# Surrogate-model predictions for known or invented materials (not calculations)

At the ML-r²SCAN+rVV10 with HSE06 band edges level, the 1L-MoTe₂/Sb(0001) interface (remark: this method failed a lab check) shows an n-type Schottky barrier of 0.35 eV. At the ML-r²SCAN+rVV10 with HSE06 band edges level, monolayer GeS on Ag(100) (remark: this method failed a lab check) shows an n-type Schottky barrier of 0.78 eV. At the ML-r²SCAN+rVV10 with HSE06 band edges level, the 1L-MoSSe (S side down)/Pb(100) interface (remark: this method failed a lab check) shows an n-type Schottky barrier of 0.27 eV. According to ML-r²SCAN+rVV10 with HSE06 band edges, the 1L-MoTe₂/NiTe₂ interface (remark: this method failed a lab check) has an n-type Schottky barrier of 0.74 eV. According to ML-r²SCAN+rVV10 with HSE06 band edges, the 1L-SnSe/TaSe₂ interface (remark: this method failed a lab check) has an n-type Schottky barrier of 1.57 eV. At the ML-r²SCAN+rVV10 with HSE06 band edges level, monolayer MoSSe (S side down) on Hf(10-10) (remark: this method failed a lab check) shows an n-type Schottky barrier of 0.98 eV. According to ML-r²SCAN+rVV10 with HSE06 band edges, the 1L-arsenene/Au(111) interface (remark: this method failed a lab check) has an n-type Schottky barrier of 0.71 eV. At the ML-r²SCAN+rVV10 with HSE06 band edges level, monolayer GeSe on Pd(110) (remark: this method failed a lab check) shows an n-type Schottky barrier of 1.00 eV.